These calculated values have been blurred a little, so none is exact.

Evaluating the energy per unit area to separate the interface into unrelaxed slabs for monolayer WSi2N4 on IrTe2 with approximate r²SCAN+rVV10 gives about 0.33 J/m2.
Going by approximate r2SCAN, the work per unit area to separate the interface without relaxation for the interface between crystalline W₃Hf and a-ZrO₂, with 7 O/nm² at the interface (remark: a learned potential made the glass) should be 2.96 J/m2.
Here the work per unit area to separate the interface without relaxation for the interface between Sr₃Lu and a-SiO₂ (remark: a learned potential made the glass) is given by approximate r2SCAN as 2.68 J/m2.
We report the approximate r2SCAN work per unit area to separate the interface without relaxation for the interface between largely disordered Al₃Zr and a-HfO₂, with 7 O/nm² at the interface (remark: a learned potential made the glass) as about 2.8 J/m2.
Using approximate r²SCAN+rVV10, we find that the energy per unit area to separate the interface into unrelaxed slabs for Ti(112̄0)/ML α-In₂Se₃ (octahedral In down) (remark: the sheet didn't stay whole) is about 6.8 J/m2.
The approximate r2SCAN functional places the work per unit area to separate the interface without relaxation for the interface between crystalline W₃TiN₄ and a-HfSiO₄, with 2 O/nm² at the interface (remark: a learned potential made the glass) at 2.37 J/m2.
The work per unit area to separate the interface without relaxation for the interface between crystalline MoZr and a-HfO₂, with 7 O/nm² at the interface (remark: a learned potential made the glass), according to approximate r2SCAN, is 3.0 J/m2.
As for the interface between TiZr and a-Al₂O₃ (remark: a learned potential made the glass), the work per unit area to separate the interface without relaxation with approximate r2SCAN comes out at about 3.64 J/m2.
The approximate r2SCAN data give the work per unit area to separate the interface without relaxation for crystalline Zr3TiN4 on amorphous HfO2 with 4.5 O/nm² between them (remark: a learned potential made the glass) as about 4.62 J/m2.
Approximate r²SCAN+rVV10 energy per unit area to separate the interface into unrelaxed slabs for NbN(100)/ML MoSe₂: about 1.3 J/m2.
For the work per unit area to separate the interface without relaxation of crystalline Be on amorphous HfO2 with 4.5 O/nm² between them (remark: a learned potential made the glass), approximate r2SCAN yields 2.90 J/m2.
Within the approximate r²SCAN+rVV10 approximation, the energy per unit area to separate the interface into unrelaxed slabs for monolayer Bi2Te3 on Au(100) takes the value about 1.24 J/m2.
Evaluating the work per unit area to separate the interface without relaxation for the interface between crystalline Rh₃Hf and a-HfO₂, with 2 O/nm² at the interface (remark: a learned potential made the glass) with approximate r2SCAN gives about 3.32 J/m2.
